Surrogate-model predictions

Crystal  Theory  Remark  Result
TiN(001)/TaN-ended ε-TaN-structured TaN(11−21)  surrogate r2SCAN+rVV10  this method has passed no lab check, and failed one on pairs that react  separation work 2.49 J m-2
Pm-3m FeCo(110) on P21/c As2S3(010)  surrogate r2SCAN+rVV10  this method failed a lab check: work of separation  ideal work of separation (W_sep) 2.28 J m-2
Ti2GaC(0001)/SiC(110) [F-43m] junction  surrogate r2SCAN+rVV10  this method failed a lab check: work of separation  ideal work of separation (W_sep) 4.5 J m-2
P63/mcm Hf5Ge3(10-11) on Pnma NiGe(101)  surrogate r2SCAN+rVV10  -  ideal work of separation (W_sep) 3.34 J m-2
Cu(111)/Ba3Nb2O8(0001) junction  surrogate r2SCAN+rVV10  this method failed a lab check: work of separation  ideal work of separation (W_sep) 0.38 J m-2
Nb3Te(110)/rhombohedral LaAlO3(10-14) junction  surrogate r2SCAN+rVV10  this method failed a lab check: work of separation  ideal work of separation (W_sep) 2.29 J m-2
Au(111)/LaSb(100) junction  surrogate r2SCAN+rVV10  -  ideal work of separation (W_sep) 1.5 J m-2
tetragonal MoO2(001)/Sc2O3(100) junction  surrogate r2SCAN+rVV10  this method failed a lab check: work of separation  ideal work of separation (W_sep) 1.9 J m-2
NbIr3(111)/GaSe(0001) [P6_3/mmc] junction  surrogate r2SCAN+rVV10  this method failed a lab check: work of separation  ideal work of separation (W_sep) 1.16 J m-2
monoclinic HfZrO4(001) [ferroelectric hafnia (100)]/HfO2(010) [Pbca] junction  surrogate r2SCAN+rVV10  -  ideal work of separation (W_sep) 3.78 J m-2
TiSi2(021) [Cmcm]/WSi2(101) junction  surrogate r2SCAN+rVV10  -  ideal work of separation (W_sep) 2.76 J m-2
Fe2B(101)/NbAs(001) junction  surrogate r2SCAN+rVV10  -  ideal work of separation (W_sep) 4.51 J m-2